| Compound | Symmetry | Method | Poisson ratio |
|---|---|---|---|
| Mn4PdAu3 | #99 | ML-r2SCAN | 0.340 |
| Zn3Sn2Si3P6 | I-43m | ML-r2SCAN | 0.239 |
| MgAlCuPdRh4 | #166 | ML-r2SCAN | 0.326 |
| Ti2KFe(CN)6 | #14 | ML-r2SCAN | 0.301 |
| CsRbBa3PtHfTa2O13 | #63 | ML-r2SCAN+rVV10 | 0.261 |
| Sr3PdZn3 | #12 | ML-r2SCAN | 0.331 |
| ZrIr4Cu2Ge | #123 | ML-r2SCAN | 0.342 |
| LaCoAlGa2 | #123 | ML-r2SCAN | 0.234 |
| CoSbTe | #31 | ML-r2SCAN | 0.215 |
| KCuCl3 (potassium copper trichloride) | #14 | ML-r2SCAN | 0.292 |
| Ta2P | #139 | ML-r2SCAN | 0.300 |
| Al4Os3 | #8 | ML-r2SCAN | 0.267 |
| Sr2ScCoAl3Sn2 | Amm2 | ML-r2SCAN | 0.218 |
| Y2SnGa2 | P4/mbm | ML-r2SCAN | 0.260 |
| MgOCl | #59 | ML-r2SCAN+U+rVV10 | 0.256 |
| Zn3MnFe2 | P4/mmm | ML-r2SCAN | 0.298 |
| Ba2Cu3SiO7 | #223 | ML-r2SCAN | 0.307 |
| Ca2V2O7 (calcium pyrovanadate) | #2 | ML-r2SCAN | 0.292 |
| Mn2Cr4Os3Ru3 | #123 | ML-r2SCAN | 0.258 |
| Ca4Ga3Zn | #123 | ML-r2SCAN | 0.223 |
| V6PdSi | Pm-3 | ML-r2SCAN | 0.287 |
| C16H12O | P1 | ML-r2SCAN+rVV10 | 0.318 |
| SrCaZn | #166 | ML-r2SCAN+rVV10 | 0.268 |
| C6H17Ag2N3O5S2 | #4 | ML-r2SCAN+rVV10 | 0.334 |
| RuBr2F | #193 | ML-r2SCAN+rVV10 | 0.288 |
| Cs2(SO4)3 | #148 | ML-r2SCAN | 0.305 |
| MgTiAuIn | #99 | ML-r2SCAN | 0.289 |
| CaPa2Si4O12 | P1 | ML-r2SCAN+U | 0.320 |
| SrNiRuSi2 | #119 | ML-r2SCAN | 0.197 |
| SrYCu2 | #123 | ML-r2SCAN | 0.290 |
| Sr2GaTiTe5 | P41 | ML-r2SCAN | 0.257 |
| HfRh3B | #221 | ML-r2SCAN | 0.301 |